Estimated by a model fitted to DFT

Pm$\bar{3}$m Fe$_4$N(100)/F$\bar{4}$3m GaN(110) junction | ML-estimated r2SCAN+rVV10 (remark: this method failed a lab check: work of separation) | W$_{sep}$: 3.14 J m-2
Ti(0001)/B-terminated Mo$_2$B(001) interface | ML-estimated r2SCAN+rVV10 (remark: this method has passed no lab check, and failed one on pairs that react) | W$_{sep}$: 5.47 J m-2
P6/mmm YSi2(10-10) on F-43m ScNiBi(110) | ML-estimated r2SCAN+rVV10 (remark: this method failed a lab check: work of separation) | W$_{sep}$: 1.81 J m-2
R-3m B(11-20) on Fd-3m Y2Ti2O7(110) | ML-estimated r2SCAN+rVV10 | W$_{sep}$: 1.81 J m-2
I4/mmm Y$_2$BiO$_2$(001)/Pm$\bar{3}$m TiRe(111) junction | ML-estimated r2SCAN+rVV10 | W$_{sep}$: 2.88 J m-2
Fm-3m Co2FeAl(110) on Cmcm ScGe2(010) | ML-estimated r2SCAN+rVV10 | W$_{sep}$: 3.32 J m-2
Pnma BaCO$_3$(100)/P$\bar{4}$m2 Si$_3$Ge(210) [diamond structure (310)] junction | ML-estimated r2SCAN+rVV10 | W$_{sep}$: 0.84 J m-2
Fm$\bar{3}$m Pt(100)/Fm$\bar{3}$m LiH(100) junction | ML-estimated r2SCAN+rVV10 (remark: this method failed a lab check: work of separation) | W$_{sep}$: 3.24 J m-2
P42/mnm TaO2(101) on I4/m Hf5Te4(110) | ML-estimated r2SCAN+rVV10 | W$_{sep}$: 1.26 J m-2
Zr(0001) on NbB(010) (CrB structure) | ML-estimated r2SCAN+rVV10 (remark: this method has passed no lab check, and failed one on pairs that react) | W$_{sep}$: 4.38 J m-2
Pm$\bar{3}$m HoRh(111)/R$\bar{3}$m Y$_2$C(0001) junction | ML-estimated r2SCAN+rVV10 | W$_{sep}$: 2.61 J m-2
Im$\bar{3}$m Cr(110)/P$\bar{6}$m2 NbN(10$\bar{1}$0) junction | ML-estimated r2SCAN+rVV10 | W$_{sep}$: 4.32 J m-2
P6$_3$/mmc Ti$_2$AlN(10$\bar{1}$0)/Pbcn W$_2$C(101) junction | ML-estimated r2SCAN+rVV10 | W$_{sep}$: 3.39 J m-2
P$\bar{4}$2$_1$c Pd$_4$S(100)/Pm$\bar{3}$m TmMg(110) junction | ML-estimated r2SCAN+rVV10 | W$_{sep}$: 4.17 J m-2
P4/mmm TiAl(001)/P$\bar{3}$m1 Ce$_2$N$_2$Se(01$\bar{1}$1) junction | ML-estimated r2SCAN+rVV10 (remark: this method failed a lab check: work of separation) | W$_{sep}$: 2.88 J m-2
R-3 ZnPdF6(01-12) on P63mc BeO(0001)A | ML-estimated r2SCAN+rVV10 | W$_{sep}$: 0.87 J m-2
I4/mmm NbGa3(101) on P6/mmm NbAu2(10-11) | ML-estimated r2SCAN+rVV10 | W$_{sep}$: 3 J m-2
Al(111)/Pd$_2$Si(10$\bar{1}$1) interface | ML-estimated r2SCAN+rVV10 (remark: this method has passed no lab check, and failed one on pairs that react) | W$_{sep}$: 2.71 J m-2
F$\bar{4}$3m ScAuSn(110)/P$\bar{3}$m1 Er$_2$O$_2$Se(01$\bar{1}$1) junction | ML-estimated r2SCAN+rVV10 | W$_{sep}$: 1.19 J m-2
P2$_1$/c XeF$_4$(10$\bar{2}$)/Pm$\bar{3}$m KZnF$_3$(110) junction | ML-estimated r2SCAN+rVV10 | W$_{sep}$: 0.65 J m-2
P$\bar{6}$2m TaN(10$\bar{1}$0)/I4/mcm Ni$_2$B(101) junction | ML-estimated r2SCAN+rVV10 | W$_{sep}$: 3.81 J m-2
Y(0001)/CaTiO$_3$(100) interface | ML-estimated r2SCAN+rVV10 (remark: this method failed a lab check: a work of adhesion's change between two substrates) | W$_{sep}$: 2.25 J m-2
Pm-3m SrMg(100) on Fm-3m Co(111) | ML-estimated r2SCAN+rVV10 | W$_{sep}$: 2.46 J m-2
P6$_2$22 TaGe$_2$(10$\bar{1}$0)/P4/mmm TiAlN$_2$(001) [rock salt (100)] junction | ML-estimated r2SCAN+rVV10 | W$_{sep}$: 2.35 J m-2
Fm$\bar{3}$m Pd(111)/I4/mcm Mo$_2$B(211) junction | ML-estimated r2SCAN+rVV10 | W$_{sep}$: 4.68 J m-2
R$\bar{3}$m HgIn(10$\bar{1}$4)/C2/m Gd$_3$BiO$_3$(001) junction | ML-estimated r2SCAN+rVV10 (remark: this method failed a lab check: work of separation) | W$_{sep}$: 0.91 J m-2
P4mm BaTiO$_3$(100)/Pnma SrZrO$_3$(101) junction | ML-estimated r2SCAN+rVV10 | W$_{sep}$: 3.05 J m-2
Ba(110)/S-terminated Ti$_2$SC(0001) interface | ML-estimated r2SCAN+rVV10 (remark: this method has passed no lab check, and failed one on pairs that react) | W$_{sep}$: 2.35 J m-2
P6$_3$/mmc Hf(0001)/Fm$\bar{3}$m K$_2$Te(111) junction | ML-estimated r2SCAN+rVV10 (remark: this method failed a lab check: work of separation) | W$_{sep}$: 0.66 J m-2
Pnma Ni$_3$B(010)/R$\bar{3}$ ZnGeO$_3$(0001) junction | ML-estimated r2SCAN+rVV10 (remark: this method failed a lab check: work of separation) | W$_{sep}$: 2.39 J m-2
I4/mcm Mo$_2$B(001)/Fd$\bar{3}$m ZrMo$_2$(100) junction | ML-estimated r2SCAN+rVV10 | W$_{sep}$: 5.34 J m-2
Fm$\bar{3}$m PbS(110)/I$\bar{4}$ BAsO$_4$(100) junction | ML-estimated r2SCAN+rVV10 | W$_{sep}$: 0.34 J m-2